formula  space group  functional  (e_31,f²/ε)_max [GPa]
Sr3FeNbO7  I4mm  ML-r2SCAN+U and HSE06  5.0
AgCdAlTe3  No. 21  ML-r2SCAN and HSE06  0.1
ZnAgInF6  No. 102  ML-r²SCAN  0.2
Cd2GeP4  No. 114  ML-r²SCAN  0.2
MnSbAlS4  No. 82  ML-r2SCAN+rVV10 and PBEsol+U  1.2
Li2InO(SO4)2  No. 108  ML-r2SCAN+U and HSE06  2.0
aluminum antimonide  -  ML-r²SCAN  0.1
yttrium titanium tantalate  No. 5  ML-r²SCAN  0.4
manganese borohydride  No. 118  ML-r2SCAN and HSE06  0.1
Ba4Zr2Mn3Ga6H40  No. 152  ML-r2SCAN and HSE06  0.4
ZnNi2SO6  No. 146  ML-r2SCAN+U and HSE06  9.7
Cu2MgGeSe2S2  No. 42  ML-r²SCAN  0.4